crystal & space group & functional & F$_{vib}$(100 K) [meV per atom] \\
\hline
Ge$_3$Sb$_4$Se$_9$S$_3$ & R3c & ML-r²SCAN & 19.9 \\